TlO(ONa) in R3m, (11-20) surface | ML-r2SCAN+rVV10 | γ_surf 0.89 J/m^2
Bi4CdLi2H14Cl2F2 in P2_1/c, No. 14, (31-1)-oriented surface | ML-r2SCAN+rVV10 | γ_surf 0.25 J/m^2
Mg7C3N6F8 in P2_1/m, No. 11, (31-1)-oriented surface | ML-r2SCAN | γ_surf 0.66 J/m^2
ScRh7 in Fm-3m, (110) surface | ML-r2SCAN | γ_surf 2.39 J/m^2